{"compound": "InAlCa3P4", "space_group": "Pnnm, #58", "system": "calculated at 300 K", "method": "ML-r2SCAN+rVV10", "frequency below which heat is carried (90%) [cm-1]": 165}
{"compound": "SeS3", "space_group": "P21/c, #14", "system": "calculated at 300 K", "method": "ML-r²SCAN", "frequency below which heat is carried (90%) [cm-1]": 158}
{"compound": "Bi2Te2Se", "space_group": "R-3m, #166", "system": "calculated at 300 K", "method": "ML-r2SCAN+rVV10", "frequency below which heat is carried (90%) [cm-1]": 80}
{"compound": "PtBaBr6", "space_group": "Pmma, #51", "system": "calculated at 300 K", "method": "ML-r2SCAN+rVV10", "frequency below which heat is carried (90%) [cm-1]": 67.7}